At the ML-r2SCAN level, Zr10Si3SnBi4 (I-4m2) shows an estimated E_gap with SO coupling of 0.00 eV.
At the ML-r2SCAN level, Li2MgGeO4 (Pmn21) shows a phonon free energy at 200 K of 72.3 meV per atom.
At the ML-HSE06 level, perovskite TbVO3 (Pnma) (remark: 4f levels left out) shows an estimated direct gap Eg^dir of 2.59 eV.
According to ML-r2SCAN, Li2CdGeO4 (R-3) has an ωLO,max of 800 cm-1.
At the ML-r2SCAN+rVV10 level, orthorhombic Cu2HgSiS4(110) covered by monoclinic Pt6Si5(001) shows an interface dipole Δ of 0.45 eV.
At the ML-r2SCAN+U level, TlAlVF6 (P312) shows an electron effective mass in the ab plane of 0.76 m_0.
At the ML-r2SCAN level, V48Ir9Os3Ru4 (P-3m1) shows an ε2^inter(2 eV) of 36.8.
At the ML-r2SCAN level, Ti2CoPdAl2 (P-6m2) shows a 550 nm reflectance of 55.9 %.
At the ML-r2SCAN level, Yb3AuNi3Sn2 (P-62m) shows a CIELAB lightness L* of 79.2.
At the ML-r2SCAN level, Cr3InSn2 (P-6m2) shows a net magnetic moment μ of 0.001 Bohr magnetons per atom.
At the ML-r2SCAN level, Sc2Al6Te3Pt2Au9 (P-6m2) shows a luminous transmittance of a 10 nm thick film of 27.8 %.
At the ML-r2SCAN level, Bi6Ti2Co (P-62m) shows a density of states at the Fermi level of 0.557 per eV per atom.
According to ML-r2SCAN with HSE06 band edges, a phosphorus dopant on a silicon site in La3AgSiS7 (P63) (at the chemical potential limit most favorable to the defect) (remark: further charges may be stable) has a defect formation energy ΔHD,q (q = -1, EF = EV) of 2.97 eV.
According to ML-r2SCAN, Ti2Hf5Nb3C10 (R-3m) has a cohesive energy Ec of 7.78 eV per atom.
According to ML-HSE06, CuAs2O6 (P-31m) has an electronic polarizability volume of 10.7 Å³ per formula unit.
According to ML-r2SCAN, Nb2N (P-3m1) has a 633 nm reflectance of 55.0 %.
According to ML-r2SCAN+rVV10 and r2SCAN, ZrTiS6 (Pm) has a peak electromechanical coupling k² of the shear thickness mode of 0.2 %.
At the ML-r2SCAN+U level, ZnMnLa2F6 (Fm-3m) shows an asymptotic Curie temperature of -22 K.
At the ML-r2SCAN+rVV10, against HSE06's band edges level, interstitial silver in Zn5Cd2SiAg2Te9S (C2/m) shows an energy separation between the deepest defect level and the nearest band edge of 0.264 eV.
At the ML-r2SCAN level, Ti9GeO20 (C2/m) shows an estimated derivative of the band gap with respect to ln V of -1.97 eV.
At the ML-r2SCAN level, LaPt4Bi (F-43m) shows an unscreened plasma energy of the conduction electrons of 2.81 eV.
According to ML-r2SCAN, Ag2Pd5Ti (I4/mmm) has a volume-specific absorption cross-section σ_abs/V of a small sphere in H₂O (400–700 nm) of 11.5 μm²/μm³.
At the ML-r2SCAN+U level, Mn2NiGeO6 (Pna21) shows an energy gain of the FM state over the most stable alternative spin configuration of -29 meV per magnetic atom.
According to ML-r2SCAN, YSiBiO5 (P31) has a largest gap in the phonon spectrum of 179 cm-1.